Neural-network predictions for real and hypothetical materials (not calculations)

[ML-r2SCAN] Au2ZrIn (P6_3/mmc): shear modulus = 40 GPa
[ML-r2SCAN with hybrid band edges] interface between a-Sc0.8La0.2O1.5 and single-layer WSe2 (remark: a learned potential made the glass; this method failed a lab check): electron barrier = 2.5 eV
[ML-r2SCAN] Ba4BiO7 (P2_1): shear modulus = 30 GPa
[ML-r2SCAN+rVV10 with HSE06 band edges] Cmc2_1 Ge2N2O(110) with a Pa-3 MgTe2(100) overlayer: valence offset (film less substrate) = 2.3 eV